Machine-learning estimates, not calculations

formula; symmetry; case; method; remark; result
rhombohedral lanthanum aluminum oxide; -; P–Ba complex (P_{La}–Ba_{La}); ML-predicted HSE06; shallow levels aren't counted; transition level above valence band (+2/+1) 0.41 eV
trisilicon tetranitride (Si3N4); P63/m; diffusion of interstitial As, β-phase, triply positive; estimated HSE06; -; migration barrier 0.39 eV
cubic gallium(III) phosphide; -; O–Lu complex (O_{i}–Lu_{Ga}); surrogate HSE06; -; binding energy (positive if they attract) (Lu_Ga(0) + O_i(0) → Lu_Ga–O_i(0)) 0.36 eV
diamond cubic elemental silicon; -; Be–B complex (Be_{Si}–B_{Si}); ML-estimated HSE06; shallow levels aren't counted; transition level above valence band (-2/-3) 0.74 eV
anatase titania; I41/amd; Cl–C complex (Cl_{O}–C_{O}); ML-predicted HSE06; -; binding energy (positive if they attract) (C_O(+6) + Cl_O(+2) → C_O–Cl_O(+8)) -0.75 eV
indium(III) phosphide (InP); F-43m; Vac_{P}-mediated Ga_{P} diffusion, zinc-blende, triply positive; ML-estimated HSE06; -; migration barrier 1.98 eV
yttrium aluminum garnet (Y3Al5O12); Ia-3d; diffusion of interstitial Ru, garnet, triply positive; ML-predicted r2SCAN; -; migration barrier 1.31 eV
tetragonal strontium titanium oxide; -; vacancy–Sn complex (Vac_{Sr}–Sn_{Ti}); ML-HSE06; -; binding energy (positive if they attract) (Sn_Ti(0) + v_Sr(-2) → Sn_Ti–v_Sr(-2)) -0.16 eV
alpha-quartz SiO2; P3221; Be on Si's site next to Ge on Si's site; ML-HSE06; -; binding energy (positive if they attract) (between neutral defects) 0.27 eV
CaF2; Fm-3m; interstitial K next to interstitial vanadium (V, which isn't a vacancy); ML-HSE06; shallow levels aren't counted; transition level above valence band (+1/0) 7.96 eV
wurtzite gallium(III) nitride; -; N–Ga complex (N_{i}–Ga_{i}); ML-estimated HSE06; -; binding energy (positive if they attract) (Fermi level at the valence band's top) -1.3 eV
titanium disilicide (TiSi2); Fddd; Vac_{Si}-mediated Zr_{Si} diffusion, C54; estimated r2SCAN; -; migration barrier 1.53 eV
β-Ga2O3; C2/m; W on Ga's site next to interstitial Cr; ML-estimated HSE06; shallow levels aren't counted; transition level above valence band (+3/+2) 2.27 eV
zirconium orthosilicate (ZrSiO4); I41/amd; Fe–As complex (Fe_{Zr}–As_{Si}); ML-HSE06; -; binding energy (positive if they attract) (Fermi level at the valence band's top) -0.47 eV
aluminium arsenide (AlAs); F-43m; diffusion of interstitial Sn, zinc-blende, net charge 0; ML-HSE06; -; migration barrier 1.04 eV
4H-SiC; P63mc; As on Si's site next to interstitial Cr; ML-HSE06; -; binding energy (positive if they attract) (between neutral defects) 0.9 eV